# Neural-network predictions for materials that may not exist (not first-principles results)

Calculations on rhombohedral YCaN (yttrium calcium nitride) [R3] with ML-DFT (r2SCAN) yield a bulk modulus K of 56 GPa.
Calculations on CaHf4Al8 [I4/mmm] with ML-DFT (r2SCAN) yield a bulk modulus K of 102 GPa.
Calculations on the neutral V_O defect in monoclinic Nb3BiNa11KO16 [Cm] (in the oxygen-rich limit) with ML-r2SCANh yield a ΔEf of 2.03 eV.
Calculations on Li4Be3(PO4)3F [P-43n] (at 300 K) with ML-DFT (r2SCAN) yield a κ_lat without phonon-isotope scattering of 14.9 W/m-K.
Calculations on orthorhombic SrDyCuSe3 (strontium dysprosium copper selenide) [Pnma] with ML-DFT (r2SCAN) yield a conduction-band effective mass of 0.60 m₀.
With ML-HSE06 + SOC, we obtain for an AlAs1−xPx (x = 0.4375)/AlxGa1−xP (x = 0.6875) heterostructure (substrate: GaAs(001)) (remark: this method failed a lab check) a ΔEv (AlAs0.5625P0.4375 relative to Al0.6875Ga0.3125P) of 0.00 eV.
Calculations on titanium dissolved at low concentration in monoclinic Zn [C2/m] with ML-r2SCAN+rVV10 yield an enthalpy of solution from the pure element of -0.13 eV.
Calculations on the (10-1) surface of monoclinic intermetallic La2NdAu [P2_1/m] with ML-DFT (r2SCAN) yield a DFT-r2SCAN adsorption energy of atomic hydrogen of -0.88 eV.